Values estimated by a neural network for real and hypothetical materials (not calculations).

formula, symmetry, method, interband ε2 (0.5 eV)
Au4Co3Ga16Ir9, P21/m, ML-r2SCAN, 54
AsCuGe4La2, Amm2, ML-r2SCAN, 63